# A fitted model's guesses (not simulated directly)

crystal  symmetry  functional  result
monoclinic Sb$_2$O$_3$  P2$_1$/c  ML-r2SCAN and r2SCAN+rVV10  electronic permittivity 4.70
Cs2Se3  Cmc21  ML-r2SCAN and r2SCAN+rVV10  electronic permittivity 4.69
hexagonal LiCdBO$_3$  -  ML-DFT-r2SCAN  electronic permittivity by r2SCAN 3.14
triclinic PdPoI$_2$  P-1  ML-r2SCAN and r2SCAN+rVV10  electronic permittivity 14.2